Neural-network predictions for real and hypothetical materials (not calculations):

At the ML-r²SCAN+rVV10 with HSE06 band edges level, KrF2(112) covered by B6O(0001) shows a valence-band offset (B6O minus KrF2) of 1.05 eV.
According to ML-r²SCAN+rVV10 with HSE06 band edges, CuGaS2(101) covered by WSe2(0001) has a valence-band offset (WSe2 minus CuGaS2) of 0.48 eV.